Note: every value here is a machine-learned estimate of the named method's result; none was calculated or measured. Some random noise has been added.

Modelling ZrSiO4 (I41/amd) with a single Zr interstitial sitting right next to vanadium substituting for Si with ML-estimated HSE06, one finds that the neutral-pair binding energy (positive when the pair is more stable than its separate neutral parts) is 2.1 eV.
Question: For Sc at an interstitial site next to Li at a site normally held by Hf in Hf0.5Zr0.5O2 in hafnia's polar orthorhombic form, with Hf and Zr in alternate (001) planes, what is the neutral-pair binding energy (positive when the pair is more stable than its separate neutral parts) in ML-estimated HSE06? Answer: 8.9 eV.
Within the ML-estimated HSE06 approximation, the binding energy (drop in energy from two distant neutral defects to one neutral pair) for crystalline InGaZnO4, with Ga and Zn ordered in rows containing a vacancy on the Ga sublattice and a single As atom replacing Zn as nearest neighbours takes the value 5.1 eV.
Within the ML-estimated HSE06 approximation, the pair binding energy (neutral charge states, negative if unbound) for the nearest-neighbour configuration of the C_O substitutional defect and Se at a site normally held by O in α-Al2O3 takes the value about 1.45 eV.
Evaluating the defect binding energy (pair and separate parts all uncharged, positive means bound) for quartz-type GeO2 with Pt on the Ge sublattice sitting right next to vanadium at a site normally held by Ge with ML-estimated HSE06 gives 4.38 eV.
The ML-estimated HSE06 prediction for the pair stabilization energy (energy saved by combining two neutral defects into a neutral complex) of a defect pair in In2O3 with the Co_i defect next to H occupying one O site is 1.5 eV.
With exchange and correlation described by ML-estimated HSE06, the defect binding energy (pair and separate parts all uncharged, positive means bound) for the Hf_i defect and the F-on-O substitution side by side in HfSiO4 (I41/amd) is -0.7 eV.
When one Cd atom in place of a host Al atom adjacent to one Cu atom in place of a host Al atom in rhombohedral LaAlO3 is treated with ML-estimated HSE06, the neutral-state binding energy is about 0.5 eV.
Method: ML-estimated HSE06; property: pairing energy (isolated neutral defects minus neutral pair, positive if bound); structure: a single As atom replacing O in the first coordination shell of In at a site normally held by Sn in rutile SnO2; value: 1.44 eV.
According to ML-estimated HSE06, the pair binding energy (neutral charge states, negative if unbound) for MgO containing one Cl atom in an interstitial position and one Cr atom in an interstitial position as nearest neighbours equals about 6.74 eV.
With ML-estimated HSE06, the pairing energy (isolated neutral defects minus neutral pair, positive if bound) for a single Cr atom replacing Mo adjacent to a single Fe adatom in monolayer MoSe2 is 2.0 eV.
The entry for vanadium occupying one Si site and one Nb atom in an interstitial position side by side in SiO2 (P3221) records the ML-estimated HSE06 neutral binding energy (referenced to the two isolated neutral defects, positive if pairing is favoured) as 2.92 eV.
With exchange and correlation described by ML-estimated HSE06, the neutral complex binding energy for a complex of a single Cu interstitial and substitutional Ti on the Be site at nearest-neighbour separation in wurtzite BeO is about 0.71 eV.
ML-estimated HSE06 binding energy (separated minus paired, all defects neutral) for the product of the Au interstitial falling into the O monovacancy in orthorhombic Si2N2O: about 4.8 eV.
